Estimates, from a fitted model

# ML-estimated bulk modulus [GPa]; ML-estimated thermal conductivity λ [W/(m K)]
Sr2NiAg2S2O2: 66 1.55
PrB11Ir18: 294 12.5
CeFeO3: 166 5.6
Y0.04Zn0.96O: 139 15.7
Ga1.962As0.0023P0.0205O3: 185 10.5
Gd2Mn2Se7: 56 1.24
Co2Sn4O: 115 11.3
CsSrPO4: 53 1.41